Machine-learning estimates for known or invented materials

Pd (100)–single-layer ZrSe₃ interface by ML-r²SCAN+rVV10 → unrelaxed work of separation 2.00 J/m²
NiSi₂ (110)–single-layer SnS interface by ML-r²SCAN+rVV10 → unrelaxed work of separation 0.62 J/m²
Co (0001)–single-layer WSi₂N₄ interface by ML-r²SCAN+rVV10 → unrelaxed work of separation 0.47 J/m²
Tl (10-10)–single-layer Bi₂Te₃ interface by ML-r²SCAN+rVV10 → unrelaxed work of separation 0.45 J/m²
monolayer ZrS3 on ZrSiTe by ML-r²SCAN+rVV10 → unrelaxed work of separation 0.28 J/m²
IrO₂ (110)–single-layer PtS₂ interface by ML-r²SCAN+rVV10 → unrelaxed work of separation 0.52 J/m²
monolayer GaS on Pd(100) by ML-r²SCAN+rVV10 → unrelaxed work of separation 1.33 J/m²
monolayer Bi2Se3 on Ti3C2Cl2 by ML-r²SCAN+rVV10 → unrelaxed work of separation 0.23 J/m²
monolayer HfS2 on Bi(0001) by ML-r²SCAN+rVV10 → unrelaxed work of separation 0.29 J/m²
In (101)–single-layer α-In₂Se₃ (tetrahedral In down) interface by ML-r²SCAN+rVV10 → unrelaxed work of separation 0.32 J/m²
monolayer SnS2 on Ni(100) by ML-r²SCAN+rVV10 → unrelaxed work of separation 5.74 J/m²
Pt₃Sn (111)–single-layer GaTe interface by ML-r²SCAN+rVV10 → unrelaxed work of separation 0.92 J/m²
Ta₂Se–single-layer Bi₂Te₃ interface by ML-r²SCAN+rVV10 → unrelaxed work of separation 0.30 J/m²
Ni (100)–single-layer phosphorene interface by ML-r²SCAN+rVV10 → unrelaxed work of separation 4.22 J/m²
Rh (110)–single-layer BiOCl interface by ML-r²SCAN+rVV10 → unrelaxed work of separation 0.87 J/m²
Pb (110)–single-layer SnSe₂ interface by ML-r²SCAN+rVV10 → unrelaxed work of separation 0.70 J/m²
Ru (0001)–single-layer ZrS₃ interface by ML-r²SCAN+rVV10 → unrelaxed work of separation 2.99 J/m²
Nb₂CS₂–single-layer SnS interface by ML-r²SCAN+rVV10 → unrelaxed work of separation 0.41 J/m²
NiSi₂ (110)–single-layer BiOI interface by ML-r²SCAN+rVV10 → unrelaxed work of separation 0.29 J/m²
ZrSiTe–single-layer GeSe interface by ML-r²SCAN+rVV10 → unrelaxed work of separation 0.33 J/m²
NbC (100)–single-layer ZrNCl interface by ML-r²SCAN+rVV10 → unrelaxed work of separation 0.64 J/m²
Td-MoTe₂–single-layer α-In₂Se₃ (tetrahedral In down) interface by ML-r²SCAN+rVV10 → unrelaxed work of separation 0.24 J/m²
Cu (111)–single-layer α-In₂Se₃ (tetrahedral In down) interface by ML-r²SCAN+rVV10 → unrelaxed work of separation 0.70 J/m²
VN (100)–single-layer ZrNCl interface by ML-r²SCAN+rVV10 → unrelaxed work of separation 0.54 J/m²